{"compound": "Mo₂Na₂S₇", "space_group": "P-1", "system": "(010) face, from the bulk band edges", "method": "ML-r2SCAN", "ionization energy [eV]": 5.6}
{"compound": "CdBeSi₂P₄", "space_group": "I-4", "system": "(001) face, from the bulk band edges", "method": "ML-HSE06", "ionization energy [eV]": 5.9}
{"compound": "B9H30AuC9N2", "space_group": "C2/c", "system": "(110) surface, from the bulk band edges", "method": "ML-r2SCAN", "ionization energy [eV]": 5.7}
{"compound": "PtK₂Cl₆", "space_group": "Fm-3m", "system": "(100) face, from the bulk band edges", "method": "ML-HSE06", "ionization energy [eV]": 6.9}
{"compound": "Bi₃Ba₈SbSe₂", "space_group": "C2", "system": "(100) face, from the bulk band edges", "method": "ML-r2SCAN", "ionization energy [eV]": 3.1}
{"compound": "MnGeO₃", "space_group": "R-3", "system": "(10-14) face, from the bulk band edges", "method": "ML-r2SCAN+U", "ionization energy [eV]": 6.6}
{"compound": "GeSe₂", "space_group": "I4₁/acd", "system": "(110) face, from the bulk band edges", "method": "ML-HSE06", "ionization energy [eV]": 6.4}
{"compound": "Zn2Si3O8", "space_group": "C2/m", "system": "(100) surface, from the bulk band edges", "method": "ML-r2SCAN", "ionization energy [eV]": 6.1}
{"compound": "Ac₈NaSb₄Br₃O₂₄", "space_group": "Cmm2", "system": "(100) face, from the bulk band edges", "method": "ML-r2SCAN", "ionization energy [eV]": 5.6}
{"compound": "MnS", "space_group": "P6₃/mmc", "system": "(10-10) face, from the bulk band edges", "method": "ML-HSE06", "ionization energy [eV]": 6.4}
{"compound": "SmCsSiS₄", "space_group": "P2₁2₁2₁", "system": "(011) face, from the bulk band edges", "method": "ML-HSE06", "remark": "4f levels left out", "ionization energy [eV]": 5.7}
{"compound": "Au₂SrSiTe₄", "space_group": "I222", "system": "(010) face, from the bulk band edges", "method": "ML-HSE06", "ionization energy [eV]": 5.0}